compound  space group  system  functional  remark  result
a-Mg₀.₅₃Ge₀.₄₇O₀.₇₈₂N₀.₄₅₉  -  -  ML-r²SCAN  a learned potential made the glass  predicted band gap (tail states included) 2.69 eV
Ta₅Si₃ deposited on CdZnTe₂(110)  -  -  ML-r²SCAN with HSE06 band edges  this method failed a lab check  electron injection barrier 0.47 eV
AuCu₃ deposited on Si(111)  -  -  ML-r²SCAN with HSE06 band edges  this method failed a lab check  electron injection barrier 0.66 eV
Au₃Ge  P-31m  -  ML-r²SCAN, quasi-harmonic to first order  -  average linear CTE at 300 K (r2SCAN) 21.1 10⁻⁶/K
AgCuSb2S4  C2/c  -  ML-r²SCAN+rVV10  -  α_V/3 at 300 K 12.5 10⁻⁶/K
Mg₈CuBr₇Sn₈  F-43m  (111) slab  ML-RPBE  -  H adsorption energy (RPBE) 0.00 eV
CaPtO₃(001) on top of ThCl₄(100)  -  -  ML-r²SCAN+rVV10  this method failed a lab check  work of separation per unit area 0.93 J m⁻²
Ta2Co5PbB2  R3m  -  ML-r²SCAN  -  plasma energy 1.99 eV
ordered Sn₀.₁₂₅Ge₀.₈₇₅Te  R3m  neutral vacant germanium site (Va_Ge), germanium-rich environment  ML-r²SCAN+rVV10  -  formation energy E_f -0.14 eV
Se₁₀H₁₂N₂Al  P-1  -  ML-HSE06  -  predicted band-gap energy 1.83 eV
Mg₂GaNbO₆  P2₁/c  -  ML-HSE06  -  high-frequency dielectric constant 4.11
Au₂CuSb  P-6m2  -  ML-HSE06  -  predicted band-gap energy 0.00 eV
amorphous As29Si11Te60  -  -  an ML model of a learned potential  -  mass per unit volume 5.04 g/cm³
In₃Cu₃Ge₂Sb₈  P-6m2  -  ML-r²SCAN  -  plasma energy 3.16 eV
NdNiO3  R-3c  -  ML-r²SCAN+U  -  α_V/3 at 300 K 9.8 10⁻⁶/K
LuNi₂Cu₂Co  Cmmm  -  ML-r²SCAN  -  electron-phonon resistivity at 300 K 13.1 uOhm cm
Ho5Br3  P63/mcm  -  ML-r²SCAN  4f levels left out  predicted band-gap energy 0.00 eV
YbNbSe4  P2/m  -  ML-HSE06  -  predicted band-gap energy 0.00 eV
InAs₀.₈₇₅P₀.₁₂₅/In₀.₃₇₅Al₀.₆₂₅As₀.₆₈₇₅Sb₀.₃₁₂₅ heterojunction on GaP₀.₃₁₂₅Sb₀.₆₈₇₅(001)  -  -  ML-HSE06 + SOC  this method failed a lab check  band offset CBM(In₀.₃₇₅Al₀.₆₂₅As₀.₆₈₇₅Sb₀.₃₁₂₅) − CBM(InAs₀.₈₇₅P₀.₁₂₅) 0.91 eV
Os(0001) on top of MnBi(10-10)  -  -  ML-r²SCAN+rVV10  this method failed a lab check  work of separation per unit area 2.49 J m⁻²
Nb7C2  Pmn21  -  ML-r²SCAN  -  predicted band-gap energy 0.00 eV
Al₂(CN₂)₃  R-3c  chromium at the aluminum position (Cr_Al)  ML-r²SCAN with HSE06 band edges  further charges may be stable  (0/1-) acceptor level above the valence band 3.89 eV
Pd₂As deposited on AlP(001)  -  -  ML-r²SCAN  -  interfacial energy per unit area (γ_int) 0.54 J m⁻²
Ba₂Mg₄In₉Ag  P4/mmm  -  ML-r²SCAN  -  compression modulus 41.1 GPa
NaSrPtIrO₆  P2₁/m  -  ML-HSE06  -  predicted band-gap energy 1.25 eV
Ti₃Zn₂O  P4₁32  -  ML-r²SCAN, quasi-harmonic to first order  -  average linear CTE at 300 K (r2SCAN) 9.9 10⁻⁶/K
TaNbW₂S₈  Pmm2  -  ML-r²SCAN+rVV10  -  ΔE_f -1.08 eV atom⁻¹
CuAu(101) on top of RuB₂(110) (ruthenium diboride structure)  -  -  ML-r²SCAN+rVV10  this method failed a lab check  interface separation energy 2.91 J m⁻²
VWSe2S2  P-6m2  (20-23) surface  an ML model of the study of adsorption in HSE06+D4 (starting from r²SCAN's structures)  -  ΔE_ads of Cl (HSE06-D4) -1.33 eV
a-(Ga₂O₃)₀.₅₄₈(Ta₂O₅)₀.₁₉₁(ZrO₂)₀.₂₆₁  -  -  ML-r²SCAN with HSE06's shift  a learned potential made the glass; this method failed a lab check  predicted Tauc bandgap E_g 4.73 eV
LaScO₃ (lanthanum scandate)  Pm-3m  -  ML-r²SCANh  -  total (electronic + ionic) dielectric constant 79
Ag₂In₂GeO₆  C2/m  (401) slab, from the bulk band edges  ML-r²SCAN  -  ionization potential 5.83 eV